Machine-learning estimates, not calculations

ML-estimated r2SCAN+rVV10 gives Pm3̄n Nb₃Sn(100) grown on Pm3̄m LaPd₃(100) a work of separation (WoS) of 4.15 J/m^2.
ML-estimated r2SCAN+rVV10 gives P63mc GaN(11-20) on P21/m ZrS3(001) a work of separation (WoS) of 0.33 J/m^2.
ML-estimated r2SCAN+rVV10 predicts that Ir(111) on a N-terminated TaN(112̄1) (ε-TaN structure) substrate (remark: this method has passed no lab check, and failed one on pairs that react) has an interfacial cleavage energy of 3.25 J/m^2.
ML-estimated r2SCAN+rVV10 gives Hf(0001) on a LaScO₃(100) (orthorhombic perovskite type) substrate (remark: this method failed a lab check: a work of adhesion's change between two substrates) an interfacial cleavage energy of 2.19 J/m^2.
ML-estimated r2SCAN+rVV10 predicts that I4/mcm Pt₃Ge(101) grown on C2/m Ga₂O₃(100) (remark: this method failed a lab check: work of separation) has a work of separation (WoS) of 0.92 J/m^2.
ML-estimated r2SCAN+rVV10 predicts that P63/mmc Pt2B(0001) on Fd-3m HfMo2(110) has a work of separation (WoS) of 4.85 J/m^2.
ML-estimated r2SCAN+rVV10 gives Ccce AuSn4(001) on I41/amd ZrSiO4(100) (remark: this method failed a lab check: work of separation) a work of separation (WoS) of 0.57 J/m^2.
ML-estimated r2SCAN+rVV10 gives P4₂/mnm TaO₂(110) grown on I4̄2d CuInTe₂(110) (remark: this method failed a lab check: work of separation) a work of separation (WoS) of 0.77 J/m^2.
ML-estimated r2SCAN+rVV10 gives Bi(0001) on YF3(010) (β-YF3 structure) (remark: this method failed a lab check: a work of adhesion's change between two substrates) an interfacial cleavage energy of 0.21 J/m^2.
ML-estimated r2SCAN+rVV10 predicts that P6₃/mcm Sc₅Ge₃(101̄0) grown on R3̄m B₁₃C₂(011̄2) has a work of separation (WoS) of 4.08 J/m^2.
ML-estimated r2SCAN+rVV10 gives Pt(111) on a Ta₂B(101) (CuAl2 type) substrate (remark: this method has passed no lab check, and failed one on pairs that react) an interfacial cleavage energy of 5.4 J/m^2.
ML-estimated r2SCAN+rVV10 gives P6₃/mmc Pt₂Si₃(0001) grown on Cmcm TiSi₂(010) a work of separation (WoS) of 3.23 J/m^2.